Estimates for ideal, clean interfaces

Within ML-r2SCAN+rVV10, orthorhombic Pd7Se4 (110)/hexagonal tungsten disulfide (0001) (remark: this method failed a lab check: work of separation) is found to have an interfacial work of separation of 0.65 J/m2.
α-V2C (111)/orthorhombic calcium orthostannate (111) was studied in ML-r2SCAN+rVV10 (remark: this method failed a lab check: work of separation), where its interfacial work of separation equals 2.72 J/m2.
Within ML-r2SCAN+rVV10, trigonal Mg3Nb6O11 (11-20)/monoclinic indium tantalate (110) is found to have an interfacial work of separation of 2.09 J/m2.
hexagonal magnesium (0001)/rhombohedral alumina (0001) was studied in ML-r2SCAN+rVV10 (remark: this method failed a lab check: work of separation), where its interfacial work of separation equals 1.22 J/m2.